Estimated by a model fitted to DFT

With ML-predicted r²SCAN+rVV10, we obtain for P63/mmc Zr(10-10) on Fm-3m RbCl(100) (remark: this method failed a lab check: work of separation) an interface separation energy of 0.6 J m⁻².
With ML-predicted r²SCAN+rVV10, we obtain for P63/mmc AuSn(0001) on I4/mmm Hf3Te2(001) an interface separation energy of 0.8 J m⁻².
Calculations on the BaZnO2(01-12)/CuRhO2(01-12) interface with ML-predicted r²SCAN+rVV10 yield an interface separation energy of 1.8 J m⁻².
Calculations on Li(110)/N-terminated TaN(11−21) (ε-TaN structure) with ML-predicted r²SCAN+rVV10 (remark: this method has passed no lab check, and failed one on pairs that react) yield a work of interfacial separation per unit area of 2.5 J m⁻².